Surrogate-model predictions

Task: estimate the estimated r2SCAN+rVV10 result for Hf(0001) in contact with Si3N4(10−10) (α-silicon nitride structure) (remark: this method failed its lab check).
Answer: interfacial work of separation 3.5 J m-2

Task: estimate the estimated r2SCAN+rVV10 result for I-42d SiO2(110) deposited on Fm-3m CsF(110).
Answer: interfacial work of separation 0.6 J m-2

Task: estimate the estimated r2SCAN+rVV10 result for Fm-3m Ir(111) deposited on Pna2_1 ZnGeN2(100) (remark: this method failed a lab check: work of separation).
Answer: interfacial work of separation 2.8 J m-2

Task: estimate the estimated r2SCAN+rVV10 result for Pm-3m NiAl(111) deposited on Fm-3m ZrO2(111) (remark: this method failed a lab check: work of separation).
Answer: interfacial work of separation 1.4 J m-2

Q: What does estimated r2SCAN+rVV10 give for Hf(0001) in contact with NaTaO3(010) (orthorhombic perovskite structure) (remark: this method failed a lab check: a work of adhesion's change between two substrates)?
A: The interfacial work of separation is 1.4 J m-2.

Q: What does estimated r2SCAN+rVV10 give for P63/mmc ZrNi3(10-10) on C2/c Cu6Sn5(110)?
A: The interfacial work of separation is 3.3 J m-2.

Task: estimate the estimated r2SCAN+rVV10 result for P4/nmm BiOF(001) on P-3m1 ZrS2(0001).
Answer: interfacial work of separation 0.3 J m-2

Q: What does estimated r2SCAN+rVV10 give for I4/m Zr5Te4(110) deposited on P2_1/m HfTe3(001)?
A: The interfacial work of separation is 0.8 J m-2.

Task: estimate the estimated r2SCAN+rVV10 result for Pm-3m PrB6(111) on R-3m B13C2(0001).
Answer: interfacial work of separation 3.3 J m-2

Q: What does estimated r2SCAN+rVV10 give for P63/mmc Be(0001) on Fm-3m Ca(100)?
A: The interfacial work of separation is 2 J m-2.

Task: estimate the estimated r2SCAN+rVV10 result for P4/mmm BaNb4O6(001) deposited on Pm-3m LaPd3(100).
Answer: interfacial work of separation 2.6 J m-2

Task: estimate the estimated r2SCAN+rVV10 result for I4/mcm CuAl2(101) deposited on Cmcm ZrSi2(021).
Answer: interfacial work of separation 2.3 J m-2